# A fitted model's guesses for real and hypothetical materials (not calculations)

ML-DFT (r2SCAN) run on NbPd2Ge3 (100) surface in Pmc21, no. 26 finished: surface formation energy = 1.46 J m⁻²
ML-r2SCAN+rVV10 run on CdHfN2 (110) surface in Pna21, no. 33 finished: ionization energy = 4.26 eV